Nb₀.₈Lu₀.₂O₂.₃ deposited on InSb
functional: ML-r2SCAN with hybrid band edges
remark: a learned potential made the glass; this method failed a lab check
conduction-band offset ΔEc (Nb₀.₈Lu₀.₂O₂.₃ minus InSb): 1.92 eV

(100) LuAsO₄ surface in I4̄
functional: ML-r²SCAN
ionization energy: 8.26 eV

Ti₀.₅₈Co₀.₄₂ metallic glass
functional: ML-r²SCAN
remark: a learned potential made the glass
mass per unit volume: 6.24 g/cm3

ScPtY in Pnma, (100) surface
functional: ML-BEEF-vdW, on RPBE's structures
BEEF-vdW adsorption energy of CH₃: 0.09 eV